Estimates from a network trained on simulations for possibly hypothetical materials:

| crystal | symmetry | theory | remark | top zone-centre optical mode [1/cm] |
|---|---|---|---|---|
| CoF2 | P42/mnm | ML-r2SCAN+U | without LO-TO splitting | 505 |
| SrSb2PbO8 | P1, no. 1 | ML-DFT-r2SCAN | without LO-TO splitting | 726 |